Properties predicted by machine learning for known or invented materials.

Calculations on ordered Hf₀.₅Ti₁.₅C (P-3m1, no. 164) with ML-DFT-r2SCAN yield a plasma frequency ωp of 2.75 eV.